Estimates, from a fitted model

# ML-estimated unit-cell parameter a [angstroms]; ML-estimated linear thermal expansion coefficient [10⁻⁶ K⁻¹]; ML-estimated mean atomic volume [Å³]
Mg0.9Li0.1 (space group P63/mmc) = 7.4 27 23
Rb2Ge(AsS3)2 (space group P-3) = 7.9 28 27
BeMo6Se8 (space group R-3) = 10.8 13 20
LuGa2Pd5 (space group I4/mmm) = 4.20 14 15.5
La21Fe8Bi5.25Sb1.75C12 (space group Fm-3m) = 12.7 10 23
TlGa2CuTe3 (space group I-4) = 8.6 13 28
La2C2.585S0.44 (space group I-43d) = 9.2 10 18.6
Cu10Ni2Fe4S13 (space group I-43m) = 8.3 11 16.5
Cd2.95In0.05As2 (space group I41/acd) = 13.4 14 25
BaSbS (space group P213) = 8.6 13 32
Ir0.69Re0.31 (space group Fm-3m) = 2.97 5.6 14.2
IPbBrO (space group P4/nmm) = 5.23 25 27
GeFe0.05Co0.95 (space group P213) = 5.34 13 12.6
Cr0.8Mo0.2N (space group P-6m2) = 3.26 10 8.8
BaInV4O8 (space group Fd-3m) = 8.6 10 11.8
SrIn3 (space group R-3m) = 5.51 20 28
Pb0.7Cr0.36Se0.64Te0.3 (space group Fm-3m) = 6.7 14 26
AlCu2Bi2Se2O4 (space group I4/mmm) = 3.86 15 15.5
Zr0.3Ta0.7B2 (space group P6/mmm) = 3.21 6.4 9.2
BaIn0.1Sn2.9 (space group P63/mmc) = 8.7 18 32
SrMnZr3O9 (space group P-6c2) = 6.7 6.9 12.3
PbDyFe4O7 (space group P31c) = 6.4 9 13.2
Zn0.62Fe2Co0.38O4 (space group Fd-3m) = 8.8 9 10.6
KLi2FeC6Sb6 (space group Fm-3m) = 9.2 18 22
La2SrCu1.6Ag0.4O6.03 (space group I4/mmm) = 3.94 13 13.7
PtSb1.8As0.2 (space group Pa-3) = 6.6 9 22
Ca3AgC2O7F3 (space group P32) = 7.1 16 12.7
YO2Si2 (space group I4/mmm) = 3.93 10 15.5
CeFe2Si2 (space group I4/mmm) = 3.99 12 16.1
YCoSi (space group I4/mmm) = 4.36 11 17.2
LiB2Pd (space group Fm-3m) = 5.76 12 10.0
LiCuCl2 (space group R-3m) = 4.25 22 19.1